Rough figures, taken from calculations and perturbed at random

compound & case & theory & remark & (0/-2) level measured from the valence band maximum [eV] \\
\hline
monoclinic HfO2 & Ca substituting for Hf and one Zr atom in place of a host Hf atom on neighbouring sites & approximate HSE06 & the host may rearrange around Ca_Hf–Zr_Hf(0) & 1.25 \\